crystal & symmetry & method & room-temperature resistivity [uOhm cm] \\
\hline
Sc$_3$SbN$_2$ & P6$_3$/mmc, no. 194 & ML-r2SCAN & 24.0 \\
Y$_3$Cu intermetallic & R-3m, no. 166 & ML-r2SCAN & 125 \\
Ti$_6$Mo$_7$Al$_{16}$ intermetallic & Fm-3m, no. 225 & ML-r2SCAN & 108 \\
GaV4Se8 & F-43m & ML-PBEsol & 166 \\
Hf$_4$NbCN$_4$ & I4/mmm, no. 139 & ML-r2SCAN & 23.3 \\
Cr$_4$C$_3$N & Pm-3m, no. 221 & ML-r2SCAN & 37.0 \\
SrCuZn$_2$ intermetallic & Cmcm, no. 63 & ML-r2SCAN & 19.0 \\
Y$_2$AuZn intermetallic & P4/mmm, no. 123 & ML-r2SCAN & 35.9 \\
La3Ga & Pm-3m & ML-r2SCAN & 134 \\
Ca$_{12}$CrPdPt$_3$Pb & R3m, no. 160 & ML-PBEsol+SOC & 84 \\
CoBi$_3$ intermetallic & Pmmn, no. 59 & ML-PBEsol & 75 \\
MoCoRu$_2$ intermetallic & P4/mmm, no. 123 & ML-PBEsol & 14.0 \\
platinum arsenide PtAs & P6$_3$/mmc, no. 194 & ML-r2SCAN & 24.6 \\
Mn4Nb5Zn2Cu3P5 & P4 & ML-r2SCAN & 86 \\
BaAl$_2$Zn$_2$Ge$_2$P$_2$ & P6/mmm, no. 191 & ML-r2SCAN & 41.2 \\
SrAuZnSn$_2$ intermetallic & I-4m2, no. 119 & ML-r2SCAN & 22.6 \\
samarium gallium hydride SmGaH$_4$ & Cmcm, no. 63 & ML-r2SCAN & 35.6 \\
Y2AgAu6 & C2/m & ML-r2SCAN & 18.0 \\
Sc$_4$SnC$_2$Se & P-6m2, no. 187 & ML-r2SCAN & 19.6 \\
Sr$_2$Sn$_{13}$ intermetallic & R-3m, no. 166 & ML-PBEsol & 64 \\
HoBGa & Pnma, no. 62 & ML-r2SCAN & 38.0 \\
zirconium aluminum carbide Zr$_3$Al$_3$C & Fd-3m, no. 227 & ML-PBEsol & 146 \\
Ti3Al16Ni3Au7 & P-3m1 & ML-r2SCAN & 19.2 \\
Ca2NiAs2 & P63/mmc & ML-r2SCAN & 53 \\
Na$_3$Li$_3$AcLaMo$_8$O$_{24}$ & Im-3, no. 204 & ML-r2SCAN & 19.5 \\
hafnium tantalum gold carbide Hf$_3$Ta$_3$Au$_2$C$_4$ & I4/mmm, no. 139 & ML-r2SCAN & 30.4 \\
yttrium scandium platinum carbide Y$_2$ScPtC & P-4m2, no. 115 & ML-r2SCAN & 71 \\
yttrium tin bismuth selenide YSn$_2$BiSe$_2$ & Cm, no. 8 & ML-PBEsol+SOC & 55 \\
lanthanum gallium telluride La$_2$Ga$_2$Te & R-3m, no. 166 & ML-r2SCAN & 44.4 \\
barium copper nitride Ba$_4$CuN$_3$ & P-6m2, no. 187 & ML-r2SCAN & 106 \\
rubidium niobium selenide RbNb$_6$Se$_8$ & P-6, no. 174 & ML-r2SCAN & 267 \\
MnTaSe4 & C2/m & ML-r2SCAN & 110 \\